Machine-learning estimates, not calculations

hexagonal YGa2(11-20)/C15 YNi2(110) / ML-estimated r²SCAN+rVV10 / W_sep 3.03 J m⁻²